# ML estimates for real and hypothetical materials (not calculations)

| Crystal | Space group | Theory | Result |
|---|---|---|---|
| RaBInO4 | Pnma | an ML model of a calculation of effective masses (r2SCAN on HSE06's structure, without spin-orbit coupling) | average hole effective mass 3.3 m0 |
| Ba3Ta4Zn9P12O4 | P1 | ML-r2SCAN+rVV10 | effective mass of holes 0.88 m0 |